Approximate values from a learned model for materials that may not exist:

At the ML-r2SCAN+rVV10 with HSE06 band edges level, Fm-3m Al(111) on Pm-3m KMgH3(100), fit 4 (remark: this method failed a lab check) shows a ΦBn of 1.43 eV.

According to ML-DFT (r2SCAN), Mn3Ti8Hf16Te18 (Pmmn, No. 59) has a G of 45.7 GPa.

According to ML-r2SCAN with HSE06's shift, GeSeS glass (atomic ratio Ge:Se:S = 25:19:56) (remark: a learned potential made the glass; this method failed a lab check) has a predicted Eg (Tauc) of 2.20 eV.

At the ML-DFT (r2SCAN) level, Cu2As on c-BN(110) shows an areal energy density of the interface of 3.47 J m-2.

According to ML-DFT (r2SCAN), Co5LaSr5Ge5 (Cmcm, No. 63) has a K0 of 46.8 GPa.

According to ML-r2SCAN with HSE06 band edges, Cl substituting for O (Cl_O) in Ga5Bi3O12 (Ia-3d, No. 230) (in the growth that favours it most) (remark: further charges may be stable) has an energy of defect formation with the Fermi level at the gap centre of 2.88 eV.

At the ML-r2SCAN+rVV10 level, Ta24.2In6.1O69.7 glass (remark: a learned potential made the glass) shows a gravimetric density of 7.52 g/cc.

According to ML-DFT (r2SCAN), MgGa2SiAs4 (I-42m) (temperature: 300) has an isotopically pure average lattice thermal conductivity at 300 K (r2SCAN, BTE) of 22.1 W/m-K.

According to ML-DFT (r2SCAN), an Au3Ni2Ti3(10-11) slab (P-62m, No. 189) has a workfunction of 4.17 eV.

At the ML-r2SCAN+rVV10 level, La2Ge2Bi2Se3S3 (Pmmn, No. 59) shows a K0 of 58 GPa.

At the ML-r2SCAN+rVV10 with HSE06 band edges level, Pt(001) on LaInO3(010) (orthorhombic perovskite structure) shows a ΦBn of 2.39 eV.

At the ML-r2SCAN+rVV10 level, InGeSbSe glass (atomic ratio In:Ge:Sb:Se = 35:14:27:24) (remark: a learned potential made the glass) shows an energy of formation ΔEf of -0.18 eV/atom.

According to ML-DFT (r2SCAN), a neutral missing Ba atom (V_Ba) in barium stannate (I4/mcm, No. 140) (Ba-rich) has an energy of formation of 10.09 eV.

According to ML-DFT (r2SCAN), a neutral missing Ir atom (V_Ir) in IrRu2O6 (P321, No. 150) (Ir-rich) has an energy of formation of 2.98 eV.

At the ML-hybrid DFT (HSE06) level, Mg substituting for Ga (Mg_Ga) in ordered Ga0.25Al0.75N (P-43m, No. 215) (remark: further charges may be stable) shows an acceptor ionization energy (0/-) of 0.74 eV.

According to ML-HSE06 + spin-orbit coupling, In0.4375Ga0.5625As/GaAs0.8125P0.1875 on AlAs(001) (remark: this method failed a lab check) has a conduction band offset (GaAs0.8125P0.1875 relative to In0.4375Ga0.5625As) of 0.43 eV.